- Cd(0001) on Al2SiO5(001) (andalusite structure): ML-r2SCAN+rVV10 with HSE06 band edges n-type SBH 3.21 eV
- La (111) on an Y₂SiO₅ (−111) substrate: ML-r2SCAN+rVV10 with HSE06 band edges n-type SBH 1.80 eV
- Tl (0001) on a HfSiO₄ (101) substrate: ML-r2SCAN+rVV10 with HSE06 band edges n-type SBH 3.34 eV
- Au (001) on a CaCO₃ (10−14) substrate: ML-r2SCAN+rVV10 with HSE06 band edges n-type SBH 4.36 eV
- Sn(100) on CdF2(110) (fluorite structure): ML-r2SCAN+rVV10 with HSE06 band edges n-type SBH 0.45 eV
- Ir (111) on a SrF₂ (111) substrate: ML-r2SCAN+rVV10 with HSE06 band edges n-type SBH 4.30 eV
- Ca (111) on a Sr-terminated SrZrO₃ (010) substrate: ML-r2SCAN+rVV10 with HSE06 band edges n-type SBH 0.65 eV
- Ag (001) on a LiNbO₃ (11−20) substrate: ML-r2SCAN+rVV10 with HSE06 band edges n-type SBH 0.69 eV